Sr3InN in Pm-3m, no. 221 by ML-r2SCAN+rVV10 => predicted VBM–CBM gap 0.0 eV
Sc2InSe4 in Cmcm, no. 63 by ML-r2SCAN+rVV10 => predicted VBM–CBM gap 0.0 eV
Zn16Ge7CO32 in Cm, no. 8 by ML-r2SCANh => predicted VBM–CBM gap 3.4 eV
AlIr2Y in P4/mmm, no. 123 by ML-DFT (r2SCAN) => predicted VBM–CBM gap 0.0 eV
CaAc2N in R-3m, no. 166 by ML-r2SCAN+rVV10 => predicted VBM–CBM gap 0.0 eV
Ba4Cu2N21 in Ama2, no. 40 by ML-DFT (r2SCAN) => predicted VBM–CBM gap 0.2 eV
Cs2Sb2O5 in P1, no. 1 by ML-r2SCAN+rVV10 => predicted VBM–CBM gap 3.0 eV
KIn3S5 in P4/n, no. 85 by ML-DFT (r2SCAN) => predicted VBM–CBM gap 2.3 eV